| Formula | Symmetry | System | Functional | Remark | Result |
|---|---|---|---|---|---|
| hexagonal BN(0001) on top of cubic BaSnO3(110) | - | - | ML-r²SCAN+rVV10 with HSE06 band edges | - | barrier height for holes going from the film to the substrate 1.45 eV |
| KC6HO4F2·2H2O | P21/c | - | ML-r²SCAN+rVV10 | - | effective mass of electrons 6.8 m₀ |
| Fd-3m La2Hf2O7(110) on Pnma Ca3SiO(110) | - | - | ML-r²SCAN+rVV10 | this method failed a lab check | separation work 1.06 J/m² |
| Ga23As13Sb26Se18S20 glass | - | - | ML-r²SCAN+D3 | a learned potential made the glass | ΔE_form -0.30 eV atom⁻¹ |
| Sn10Zn10Ba15As18N12 | P-1 | antisite As on the Sn sublattice (As_Sn) | ML-HSE | further charges may be stable | transition level ε(+1/0) measured from the VBM 0.77 eV |
| PTiScOxNy glass (P:Ti:Sc = 59:23:18, O:N = 50:50) | - | - | ML-r²SCAN with HSE06's shift | a learned potential made the glass; this method failed a lab check | estimated Tauc optical gap 3.32 eV |
| GaAs/GaAs0.9375P0.0625 on Si0.5Ge0.5(001) | - | - | ML-HSE06 + spin-orbit coupling | this method failed a lab check | barrier height for holes going from the first layer to the second layer 0.04 eV |
| SnMnNi2O6 | R3 | at 300 K | ML-r²SCAN | - | isotopically pure lattice thermal conductivity 16.5 W/m·K |
| Hg0.125Mg0.875Se0.0625Te0.9375/Hg0.5625Mg0.4375Te on CdTe(110) | - | - | ML-HSE06 + spin-orbit coupling | this method failed a lab check | barrier height for electrons going from the first layer to the second layer -0.78 eV |
| Mg3AgSc4(0001) surface | R-3m | - | ML-r²SCAN | - | vacuum work function 3.25 eV |
| (SrO)0.631(SiO2)0.299(Sc2O3)0.07 glass | - | - | an ML model of a learned potential | - | mass density 3.93 g/cm3 |
| RuNiIn6Sc4La4 | C2 | - | ML-r²SCAN | - | plasma frequency ωp 1.92 eV |